# A fitted model's guesses

[ML-r2SCAN] orthorhombic Sc3GeN (space group Cmcm), neutral nitrogen vacancy, N-rich: E_f = 4.83 eV
[ML-r2SCAN] monoclinic Sr3AlSb3 (strontium aluminum antimonide) (space group P21/c), neutral aluminum vacancy, Al-rich: E_f = 2.32 eV
[ML-r2SCAN] tetragonal Sn6(BAs4O16)(AsO4) (space group P-4), neutral oxygen vacancy, O-rich: E_f = 2.45 eV
[ML-r2SCAN] BaSi6N8 (space group Imm2), neutral Si vacancy, Si-rich: E_f = 9.08 eV
[ML-r2SCAN] Pd7Sn (space group C2/m), neutral Pd vacancy, Pd-rich: E_f = 0.85 eV
[ML-r2SCAN] hexagonal V5Ga3N (vanadium gallium nitride) (space group P63/mcm), neutral nitrogen vacancy, N-rich: E_f = 3.01 eV
[ML-r2SCAN] rhombohedral intermetallic La2Pd3Ir (space group R-3m), neutral lanthanum vacancy, La-rich: E_f = 2.08 eV
[ML-r2SCAN] monoclinic intermetallic Sr5Ga2 (space group C2/c), neutral gallium vacancy, Ga-rich: E_f = 1.49 eV
[ML-r2SCAN+U] Na3Rh3GeO8 (space group R-3m), neutral O vacancy, O-rich: E_f = 3.56 eV
[ML-r2SCAN+U] orthorhombic SbBrO4 (space group Pnma), neutral bromine vacancy, Br-rich: E_f = 2.52 eV
[ML-r2SCAN] triclinic Ca2RuO5 (calcium ruthenium oxide) (space group P-1), neutral calcium vacancy, Ca-rich: E_f = 7.92 eV
[ML-r2SCAN] hexagonal ordered NiSb0.75As0.25 (space group P-6m2), neutral arsenic vacancy, As-rich: E_f = 1.53 eV
[ML-r2SCAN] SrMgSn (space group Pnma), neutral Sn vacancy, Sn-rich: E_f = 3.05 eV
[ML-r2SCAN] cubic ScRhPdSb (scandium rhodium palladium antimonide) (space group F-43m), neutral antimony vacancy, Sb-rich: E_f = 1.65 eV
[ML-r2SCAN] V2ZnCdO7 (space group I-4m2), neutral O vacancy, O-rich: E_f = 3.98 eV
[ML-r2SCAN+rVV10] monoclinic Zn6Te5S (space group Cm), neutral zinc vacancy, Zn-rich: E_f = 2.43 eV
[ML-r2SCAN] triclinic RbLaCN7O6 (space group P-1), neutral rubidium vacancy, Rb-rich: E_f = 5.25 eV
[ML-r2SCAN] orthorhombic SrMgSiO4 (space group Pnma), neutral oxygen vacancy, O-rich: E_f = 6.14 eV
[ML-r2SCAN] tetragonal MgZnSi2As4 (space group I-4), neutral zinc vacancy, Zn-rich: E_f = 2.77 eV
[ML-r2SCAN] tetragonal intermetallic MnAl4 (space group I4/m), neutral manganese vacancy, Mn-rich: E_f = 1.59 eV
[ML-r2SCAN] HfAl2 (space group P63/mmc), neutral Hf vacancy, Hf-rich: E_f = 2.98 eV
[ML-r2SCAN] hexagonal intermetallic CaMn6La4 (space group P-6m2), neutral lanthanum vacancy, La-rich: E_f = 1.86 eV
[ML-r2SCAN] spinel-type dilithium molybdate, neutral oxygen vacancy, O-rich: E_f = 5.14 eV
[ML-r2SCAN] orthorhombic ThWN2 (thorium tungsten nitride) (space group Pnma), neutral nitrogen vacancy, N-rich: E_f = 2.71 eV